# Predictions of a model fitted to DFT (not calculations)

CaPu₂S₃O₁₈ (P1) / ML-r²SCAN shifted to the HSE06 gap+SOC / theoretical maximum power conversion efficiency of a 0.5 μm thick solar cell from direct absorption 11.3 %
Be₂ZnAuF₆ (P2) / ML-r²SCAN shifted to the HSE06 gap / theoretical maximum power conversion efficiency of a 0.5 μm thick solar cell from direct absorption 6.1 %
CuRhS2 (R-3m) / ML-r²SCAN shifted to the HSE06 gap / theoretical maximum power conversion efficiency of a 0.5 μm thick solar cell from direct absorption 10.7 %
K₂NaInBi₂ (Ibam) / ML-r²SCAN shifted to the HSE06 gap+SOC / theoretical maximum power conversion efficiency of a 0.5 μm thick solar cell from direct absorption 7.3 %
C₈H₆Pt₂O₆S₃ (P2₁/m) / ML-r²SCAN+rVV10 shifted to the HSE06 gap / theoretical maximum power conversion efficiency of a 0.5 μm thick solar cell from direct absorption 17.9 %
Sr₄N₂BrCl (R3̄m) / ML-r²SCAN+rVV10 shifted to the HSE06 gap / theoretical maximum power conversion efficiency of a 0.5 μm thick solar cell from direct absorption 4.6 %
C14H11FAs2OS (P-1) / ML-r²SCAN+rVV10 shifted to the HSE06 gap / theoretical maximum power conversion efficiency of a 0.5 μm thick solar cell from direct absorption 0.6 %
Na₃Ca₂AgO₆ (Fddd) / ML-r²SCAN shifted to the HSE06 gap / theoretical maximum power conversion efficiency of a 0.5 μm thick solar cell from direct absorption 5.3 %
SrBe(PO₄)F (P2₁/c) / ML-r²SCAN+rVV10 shifted to the HSE06 gap / theoretical maximum power conversion efficiency of a 0.5 μm thick solar cell from direct absorption 0.0 %
CaMg₃Nb₂N₆ (I4̄2d) / ML-r²SCAN shifted to the HSE06 gap / theoretical maximum power conversion efficiency of a 0.5 μm thick solar cell from direct absorption 1.6 %
HfTi₃O₈ (I4₁/a) / ML-r²SCAN shifted to the HSE06 gap / theoretical maximum power conversion efficiency of a 0.5 μm thick solar cell from direct absorption 0.0 %
NiFe2V3(AsO4)6 (P1) / ML-r²SCAN+U shifted to the HSE06 gap / theoretical maximum power conversion efficiency of a 0.5 μm thick solar cell from direct absorption 16.2 %
S₁₆H₂₀N₂O (Fd3̄m) / ML-r²SCAN+rVV10 shifted to the HSE06 gap / theoretical maximum power conversion efficiency of a 0.5 μm thick solar cell from direct absorption 0.6 %
Mg₃CdSbTe₂Br (I4/mmm) / ML-r²SCAN+rVV10 shifted to the HSE06 gap / theoretical maximum power conversion efficiency of a 0.5 μm thick solar cell from direct absorption 15.5 %
MnPbBr4 (C2/m) / ML-r²SCAN+rVV10 shifted to the HSE06 gap / theoretical maximum power conversion efficiency of a 0.5 μm thick solar cell from direct absorption 0.3 %
cadmium chloride (CdCl₂) (I4₁/a) / ML-r²SCAN+rVV10 shifted to the HSE06 gap / theoretical maximum power conversion efficiency of a 0.5 μm thick solar cell from direct absorption 0.0 %
FrAuI₆ (P1̄) / ML-r²SCAN+rVV10 shifted to the HSE06 gap / theoretical maximum power conversion efficiency of a 0.5 μm thick solar cell from direct absorption 23.9 %
Rb₂KAl₃F₁₂ (P2₁/m) / ML-r²SCAN shifted to the HSE06 gap / theoretical maximum power conversion efficiency of a 0.5 μm thick solar cell from direct absorption 0.0 %
ZnPd₂O₃ (I4₁/amd) / ML-r²SCAN shifted to the HSE06 gap / theoretical maximum power conversion efficiency of a 0.5 μm thick solar cell from direct absorption 8.2 %
Li2NiP2O7 (Imma) / ML-r²SCAN shifted to the HSE06 gap / theoretical maximum power conversion efficiency of a 0.5 μm thick solar cell from direct absorption 0.1 %
NaAg₂CuS₂ (C2/m) / ML-r²SCAN+rVV10 shifted to the HSE06 gap / theoretical maximum power conversion efficiency of a 0.5 μm thick solar cell from direct absorption 5.4 %
TlGa(LuO₃)₂ (R3̄) / ML-r²SCAN shifted to the HSE06 gap / theoretical maximum power conversion efficiency of a 0.5 μm thick solar cell from direct absorption 1.1 %
CrRh₃O₆ (R3) / ML-r²SCAN+U shifted to the HSE06 gap / theoretical maximum power conversion efficiency of a 0.5 μm thick solar cell from direct absorption 6.2 %
Pb₂MnFeO₅ (Pnma) / ML-r²SCAN+U shifted to the HSE06 gap / theoretical maximum power conversion efficiency of a 0.5 μm thick solar cell from direct absorption 11.0 %
NiIrTeO₆ (P4₂nm) / ML-r²SCAN+U shifted to the HSE06 gap / theoretical maximum power conversion efficiency of a 0.5 μm thick solar cell from direct absorption 27.9 %
SrCdS₂ (Pna2₁) / ML-r²SCAN shifted to the HSE06 gap / theoretical maximum power conversion efficiency of a 0.5 μm thick solar cell from direct absorption 3.8 %
KTaN₂ (R3̄m) / ML-r²SCAN shifted to the HSE06 gap / theoretical maximum power conversion efficiency of a 0.5 μm thick solar cell from direct absorption 12.6 %
Cs₂LiVS₄ (Fddd) / ML-r²SCAN+rVV10 shifted to the HSE06 gap / theoretical maximum power conversion efficiency of a 0.5 μm thick solar cell from direct absorption 5.4 %
Ba₂MnHfO₆ (C2/m) / ML-r²SCAN+U shifted to the HSE06 gap / theoretical maximum power conversion efficiency of a 0.5 μm thick solar cell from direct absorption 0.7 %
TaAsSe₄ (Pm3̄) / ML-r²SCAN+rVV10 shifted to the HSE06 gap / theoretical maximum power conversion efficiency of a 0.5 μm thick solar cell from direct absorption 19.0 %
RaCa₂Cr₂SiO₈ (Pnma) / ML-r²SCAN+U shifted to the HSE06 gap / theoretical maximum power conversion efficiency of a 0.5 μm thick solar cell from direct absorption 0.1 %
TlInI₂Br₄ (P1) / ML-r²SCAN+rVV10 shifted to the HSE06 gap / theoretical maximum power conversion efficiency of a 0.5 μm thick solar cell from direct absorption 14.4 %